Machine-learning estimates, not calculations

crystal  functional  remark  work of separation [J/m²]
tetragonal PrOCl(001) on a hexagonal InGaO3(11-20) substrate  ML-predicted r²SCAN+rVV10  -  0.68
Cmcm Pd3Te2(010) on Pnma ZrGe(110)  ML-predicted r²SCAN+rVV10  -  2.23
tetragonal BaNb4O6(100) on a tetragonal SrNb4O6(001) substrate  ML-predicted r²SCAN+rVV10  -  3.09
P4/mmm NbRu(101) on P6/mmm YSi2(10-10)  ML-predicted r²SCAN+rVV10  -  3.44
cubic Na(110) on an orthorhombic ZrO2(110) substrate  ML-predicted r²SCAN+rVV10  this method failed a lab check: work of separation  0.9
orthorhombic CaZrO3(100) on a cubic RuS2(100) substrate  ML-predicted r²SCAN+rVV10  -  0.79
I-43d Y2C3(110) on Pm-3m MgAg(110)  ML-predicted r²SCAN+rVV10  -  1.62
Cmcm InI(010) on P-4m2 InGaP2(112) [zincblende (110)]  ML-predicted r²SCAN+rVV10  -  0.41